Predictions of a model fitted to DFT for possibly hypothetical materials (not first-principles results).

Formula; Space group; Case; Method; Result
ordered ZnSe0.5S0.5; P3m1, trigonal; at T = 300 K; ML-r²SCAN+rVV10; median relaxation time τ of the heat carriers 89 ps
UAlIn2; I4/mmm; -; ML-DFT-r2SCAN; binding energy per atom relative to free atoms (SOC included) 3.48 eV per atom